Estimated by a model fitted to DFT

crystal; theory; remark; result
AgGaSe2 (101) on top of HgI2 (001); ML-r²SCAN+rVV10; -; ideal work of separation (W_sep) 0.2 J/m²
PdHg (101) on top of KHoS2 (10-14); ML-r²SCAN+rVV10; this method failed a lab check: work of separation; ideal work of separation (W_sep) 0.8 J/m²
Mn2Au (001) on top of SrMoO4 (001); ML-r²SCAN+rVV10; this method failed a lab check: work of separation; ideal work of separation (W_sep) 1.2 J/m²
LaSeF (10-12) on top of Xe (100); ML-r²SCAN+rVV10; -; ideal work of separation (W_sep) 0.2 J/m²
Cu3Au (100) on top of NbIr (101); ML-r²SCAN+rVV10; -; ideal work of separation (W_sep) 3.8 J/m²
Mo (110) on a Ti2N (101) (anti-rutile type) substrate; ML-r²SCAN+rVV10; this method has passed no lab check, and failed one on pairs that react; separation work 3.8 J/m²
Nb (110) on top of Nb5Se4 (110); ML-r²SCAN+rVV10; -; ideal work of separation (W_sep) 2.8 J/m²
Ir (110) on top of TiSe2 (0001); ML-r²SCAN+rVV10; -; ideal work of separation (W_sep) 1.8 J/m²
CaMg2Bi2 (0001) on top of BiTaO4 (010); ML-r²SCAN+rVV10; -; ideal work of separation (W_sep) 1.1 J/m²
ZnSe (100) on top of MgO (100); ML-r²SCAN+rVV10; -; ideal work of separation (W_sep) 0.7 J/m²
Ag (001) on a PbO (001) (litharge type) substrate; ML-r²SCAN+rVV10; this method failed a lab check: a work of adhesion's change between two substrates; separation work 0.7 J/m²
LiPb (01-12) on top of MgTiO3 (01-12); ML-r²SCAN+rVV10; this method failed a lab check: work of separation; ideal work of separation (W_sep) 1.1 J/m²